Task: estimate the ML-r2SCAN result for Rb3Sb7O9S3 in No. 173.
Answer: universal anisotropy index 0.36

Task: estimate the ML-r2SCAN result for Al2GeO4(CO3) in No. 2.
Answer: universal anisotropy index 0.97

Task: estimate the ML-r2SCAN result for Ga2Hf5C3 in Immm.
Answer: universal anisotropy index 0.138

Q: What does ML-r2SCAN give for LaMg2Ge in No. 123?
A: The universal anisotropy index is 0.35.